Surrogate-model predictions for possibly hypothetical materials:

ML-r2SCAN gives La2Au6As3 in I41/amd a reflectance at a wavelength of 633 nm of 50.5 %.